a-Pb-Hf-O (cation ratio Pb:Hf = 71:29) / ML-r2SCAN+rVV10 (remark: a learned potential made the glass) / elastic modulus 44 GPa
amorphous Fe54Bi46 oxide / ML-r2SCAN+rVV10 (remark: a learned potential made the glass) / elastic modulus 61 GPa
amorphous Si52Ba33B15 oxide / ML-r2SCAN+rVV10 (remark: a learned potential made the glass) / elastic modulus 49 GPa
amorphous Si87Ba13 oxynitride with 7% N / ML-r2SCAN+rVV10 (remark: a learned potential made the glass) / elastic modulus 67 GPa
a-Zn-In-Si-Y-O (cation ratio Zn:In:Si:Y = 52:22:17:9) / ML-r2SCAN+rVV10 (remark: a learned potential made the glass) / elastic modulus 94 GPa
amorphous La77Al23 oxide / ML-r2SCAN+rVV10 (remark: a learned potential made the glass) / elastic modulus 83 GPa
amorphous silicon-tellurium-sulfur (10 at.% Si, 66 at.% Te and 24 at.% S) / ML-r2SCAN+rVV10 (remark: a learned potential made the glass) / elastic modulus 18 GPa
a-W-Sn-In-Si-O (cation ratio W:Sn:In:Si = 42:30:23:5) / ML-r2SCAN+rVV10 (remark: a learned potential made the glass) / elastic modulus 69 GPa
amorphous yttrium-carbon-hydrogen (69 at.% Y, 5 at.% C and 26 at.% H, 1.875 g/cm3) / ML-r2SCAN+rVV10 (remark: a learned potential made the glass) / elastic modulus 46 GPa
iron-chromium-silicon-phosphorus amorphous alloy (72 at.% Fe, 8 at.% Cr, 7 at.% Si and 13 at.% P) / ML-r²SCAN (remark: a learned potential made the glass; the modulus is about 15% above a fully relaxed glass's) / elastic modulus 147 GPa
a-Pb-Ba-Te-O (cation ratio Pb:Ba:Te = 48:44:8) / ML-r2SCAN+rVV10 (remark: a learned potential made the glass) / elastic modulus 31 GPa
a-Al-Ti-In-O (cation ratio Al:Ti:In = 38:34:28) / ML-r2SCAN+rVV10 (remark: a learned potential made the glass) / elastic modulus 126 GPa
amorphous Si57Zr22H21 at 2.149 g/cm³ / ML-r2SCAN+rVV10 (remark: a learned potential made the glass) / elastic modulus 104 GPa
cobalt-iron-niobium amorphous alloy (64 at.% Co, 21 at.% Fe and 15 at.% Nb) / ML-r²SCAN (remark: a learned potential made the glass; the modulus is about 15% above a fully relaxed glass's) / elastic modulus 158 GPa
a-La-Ba-Al-Zr-O (cation ratio La:Ba:Al:Zr = 32:29:23:16) / ML-r2SCAN+rVV10 (remark: a learned potential made the glass) / elastic modulus 69 GPa
a-Ti-Bi-Ta-Al-O (cation ratio Ti:Bi:Ta:Al = 52:25:12:11) / ML-r2SCAN+rVV10 (remark: a learned potential made the glass) / elastic modulus 95 GPa
a-Si37.3Zr3.7O13N46 / ML-r2SCAN+rVV10 (remark: a learned potential made the glass) / elastic modulus 208 GPa
a-Si-B-P-O (cation ratio Si:B:P = 53:29:18) / ML-r2SCAN+rVV10 (remark: a learned potential made the glass) / elastic modulus 49 GPa
amorphous Pb-doped TeO2 (20 cation % Pb) / ML-r2SCAN+rVV10 (remark: a learned potential made the glass) / elastic modulus 37 GPa
a-SiC0.695 (1.963 g/cm3) / ML-r2SCAN+rVV10 (remark: a learned potential made the glass) / elastic modulus 106 GPa
amorphous niobium-silicon-selenium (28 at.% Nb, 23 at.% Si and 49 at.% Se) / ML-r2SCAN+rVV10 (remark: a learned potential made the glass) / elastic modulus 42 GPa
amorphous Bi71N23H4O2 at 1.671 g/cm³ / ML-r2SCAN+rVV10 (remark: a learned potential made the glass) / elastic modulus 28 GPa
a-Si-B-Al-Ca-O (cation ratio Si:B:Al:Ca = 65:20:8:7) / ML-r2SCAN+rVV10 (remark: a learned potential made the glass) / elastic modulus 57 GPa
a-Sr-Zr-Al-La-O (cation ratio Sr:Zr:Al:La = 55:27:14:4) / ML-r2SCAN+rVV10 (remark: a learned potential made the glass) / elastic modulus 73 GPa
amorphous Ta60Ba34Nb6 oxide / ML-r2SCAN+rVV10 (remark: a learned potential made the glass) / elastic modulus 61 GPa
amorphous Fe58B34Co8 / ML-r²SCAN (remark: a learned potential made the glass; the modulus is about 15% above a fully relaxed glass's) / elastic modulus 213 GPa
a-Si23.1La15.4O45.5N16 / ML-r2SCAN+rVV10 (remark: a learned potential made the glass) / elastic modulus 93 GPa
amorphous Zn69Ge17Ta14 oxide / ML-r2SCAN+rVV10 (remark: a learned potential made the glass) / elastic modulus 89 GPa
amorphous nickel-carbon-hydrogen (58 at.% Ni, 8 at.% C and 34 at.% H, 1.978 g/cm3) / ML-r2SCAN+rVV10 (remark: a learned potential made the glass) / elastic modulus 116 GPa
amorphous aluminum-nitrogen (42 at.% Al and 58 at.% N, 2.982 g/cm3) / ML-r2SCAN+rVV10 (remark: a learned potential made the glass) / elastic modulus 336 GPa
amorphous indium-germanium-antimony-selenium (16 at.% In, 32 at.% Ge, 31 at.% Sb and 21 at.% Se) / ML-r2SCAN+rVV10 (remark: a learned potential made the glass) / elastic modulus 42 GPa
a-Zn-Ga-Sn-O (cation ratio Zn:Ga:Sn = 73:20:7) / ML-r2SCAN+rVV10 (remark: a learned potential made the glass) / elastic modulus 98 GPa